Machine-learning estimates, not calculations

When an interstitial N atom neighboring Si replacing Ce in ceria (cerium(IV) oxide) is calculated with ML-HSE, the association energy (positive = bound) for (Si_Ce-N_i)³⁺ formed from Si_Ce⁰ + N_i³⁺ is 1.99 eV.